Estimates, from a fitted model

For each compound: ML-estimated band-gap energy [eV]; ML-estimated enthalpy of formation from the elements [eV/atom]
hafnium iron tin selenide (Hf0.96Fe0.04SnSe4) 1.0 -0.91
Al0.92In0.08N 5.1 -1.50
Mg0.99Al0.01As0.01O0.99 6.9 -3.12
Os0.77Ru0.23AsS 1.2 -0.48
FFeK6Te4 1.6 -1.33
cesium zirconium indium sulfide (CsZr2InS6) 2.1 -1.53
Ba5In3.2Ga0.8Te4S7 (Imm2) 2.1 -1.53
indium silver chloride (InAg2Cl5) 3.6 -1.02